Estimated by a model fitted to DFT

{"formula": "orthorhombic silver(III) oxide (010) covered by hexagonal Nb₅N₆(0001)", "xc": "ML-r2SCAN+rVV10", "remark": "this method failed a lab check: work of separation", "work of separation [J/m²]": 5.84}
{"formula": "rhombohedral barium hexafluorotitanate (11-20) covered by tetragonal Gd₂BiO₂(001)", "xc": "ML-r2SCAN+rVV10", "remark": "this method failed a lab check: work of separation", "work of separation [J/m²]": 2.07}
{"formula": "tetragonal Zr₅Te₄(110) covered by cubic erbium antimonide (100)", "xc": "ML-r2SCAN+rVV10", "work of separation [J/m²]": 0.83}
{"formula": "P-31c Ti6O(0001) on P-31m Ta2N(0001)", "xc": "ML-r2SCAN+rVV10", "work of separation [J/m²]": 6.56}
{"formula": "cubic barium fluoride (111) covered by hexagonal cadmium(0001)", "xc": "ML-r2SCAN+rVV10", "remark": "this method failed a lab check: work of separation", "work of separation [J/m²]": 0.35}
{"formula": "cubic lithium zinc nitride (110) covered by cubic germanium telluride (110)", "xc": "ML-r2SCAN+rVV10", "work of separation [J/m²]": 0.95}
{"formula": "cubic lithium(110) covered by trigonal IrGe₄(10-10)", "xc": "ML-r2SCAN+rVV10", "work of separation [J/m²]": 2.08}
{"formula": "P-3m1 NiTe2(0001) on Pm-3m TmTl(111)", "xc": "ML-r2SCAN+rVV10", "work of separation [J/m²]": 1.86}